These calculated values have been blurred a little, so none is exact

Task: estimate the approximate HSE06 hybrid DFT result for Ag(i) migration in wurtzite GaN [P6_3mc, #186] (charge state +1).
Answer: migration barrier within the (0 0 1) plane 0.62 eV

Task: estimate the approximate HSE06 hybrid DFT result for Mo(i) migration in zinc-blende AsB [F-43m, #216] (charge state +1, unpaired electrons: 1) (remark: If the spin changes on the way, to 3 unpaired electrons, the barrier in r2SCAN could be as low as 3.10 eV; If the spin changes on the way, to 3 unpaired electrons, the barrier in HSE06 could be as low as 3.05 eV).
Answer: migration barrier in all three dimensions 3.31 eV

Task: estimate the approximate r2SCAN meta-GGA result for Cu(i) migration in diamond-cubic Si [Fd-3m, #227] (charge state +1).
Answer: migration barrier in all three dimensions 0.02 eV

Task: estimate the approximate r2SCAN meta-GGA result for Ag(i) migration in ordered crystalline GaInO4Zn [P2/m, #10] (charge state +1).
Answer: Em along [0 1 0] 0.36 eV

Task: estimate the approximate HSE06 hybrid DFT result for Cl migration by the interstitial mechanism in SnO2 [P42/mnm] (rutile, charge -1).
Answer: Em along [0 0 1] 0.12 eV

Task: estimate the approximate r2SCAN meta-GGA result for Hf-vacancy-assisted migration of Hf-site Mg in polar orthorhombic HfO2 [Pca2_1, #29] (charge state -6) (remark: The guest and the vacancy have formal charges of one sign, so they may repel, and be kept together only by the definition).
Answer: Em along [0 0 1] 2.28 eV

Task: estimate the approximate HSE06 hybrid DFT result for Si-vacancy-assisted migration of Si-site As in 3C-CSi [F-43m, #216] (charge state +1) (remark: In r2SCAN the search met a form with two or more host atoms on other elements' sites, 2.7 eV under the path's top; The program warned of excitonic_instability at the lowest form or on the highest hop, so an electronic state may not be the lowest; At the highest saddle the closed shell isn't the lowest electronic state; If the spin changes on the way, to 2 unpaired electrons, the barrier in r2SCAN could be as low as 5.59 eV; If the spin changes on the way, to 2 unpaired electrons, the barrier in HSE06 could be as low as 6.25 eV).
Answer: migration barrier in all three dimensions 7.5 eV

Q: What does approximate r2SCAN meta-GGA give for Sc migration by the vacancy mechanism in GaP [F-43m] (zinc-blende, on Ga's site, paired with a vacancy of Ga, charge -3)?
A: The migration barrier in all three dimensions is 2.27 eV.

Q: What does approximate r2SCAN meta-GGA give for Ta(i) migration in hexagonal La2O3 [P-3m1, #164] (charge state +5)?
A: The migration barrier within the (0 0 1) plane is 2.09 eV.

Task: estimate the approximate r2SCAN meta-GGA result for Ni(i) migration in cuprite Cu2O [Pn-3m, #224] (charge state 0) (remark: At the highest saddle the closed shell isn't the lowest electronic state).
Answer: migration barrier in all three dimensions 0.61 eV

Q: What does approximate r2SCAN meta-GGA give for vanadium migration by the interstitial mechanism in ZnO [P63mc] (wurtzite, charge +2, unpaired electrons: 3) (remark: In r2SCAN a form with the displaced host atom further from the guest, or the host further rearranged, lies up to 0.2 eV below the lowest compact form; At the lowest form or the saddle a carrier is only weakly bound, and spreads over much of the supercell)?
A: The migration barrier within the (0 0 1) plane is 0.77 eV.

Q: What does approximate HSE06 hybrid DFT give for Sn(i) migration in diamond-cubic C [Fd-3m, #227] (charge state 0, unpaired electrons: 2) (remark: If the spin changes on the way, to 0 unpaired electrons, the barrier in r2SCAN could be as low as 5.76 eV; If the spin changes on the way, to 0 unpaired electrons, the barrier in HSE06 could be as low as 5.79 eV; In r2SCAN, in the smaller cell, this record's own spin lies at only 5.92 eV at the highest saddle of the path with 0 unpaired electrons)?
A: The migration barrier in all three dimensions is 7 eV.

Task: estimate the approximate r2SCAN meta-GGA result for Br(i) migration in tetragonal OSn [P4/nmm, #129] (charge state +1).
Answer: migration barrier within the (0 0 1) plane 0.65 eV

Task: estimate the approximate HSE06 hybrid DFT result for B-vacancy-assisted migration of B-site In in zinc-blende BN [F-43m, #216] (charge state -3).
Answer: migration barrier in all three dimensions 3.02 eV

Task: estimate the approximate r2SCAN meta-GGA result for Pt migration by the interstitial mechanism in Al2O3 [R-3c] (corundum, charge +2, unpaired electrons: 2) (remark: If the spin changes on the way, to 0 unpaired electrons, the barrier in r2SCAN could be as low as 1.50 eV; If the spin changes on the way, to 0 unpaired electrons, the barrier in HSE06 could be as low as 1.47 eV).
Answer: migration barrier in all three dimensions 2.47 eV

Task: estimate the approximate r2SCAN meta-GGA result for Ni-vacancy-assisted migration of Ni-site Pt in fcc Ni [Fm-3m, #225].
Answer: migration barrier in all three dimensions 1.26 eV